Machine-learning estimates, not calculations

When Fe_i diffusion in rhombohedral LaAlO3 (charge state +3) is calculated with ML-r2SCAN, the migration barrier is 1.9 eV. When Ga migration by the vacancy mechanism in Ag [Fm-3m] (fcc, on Ag's site, paired with a vacancy of Ag) is calculated with estimated r2SCAN, the migration barrier is 0.56 eV. When Bi migration by the interstitial mechanism in Si2N2O [Cmc21] (orthorhombic, charge +1) is calculated with surrogate r2SCAN, the migration barrier is 0.93 eV. When Mo_i diffusion in rutile GeO2 (charge state +4) is calculated with ML-predicted HSE06, the migration barrier is 2.15 eV.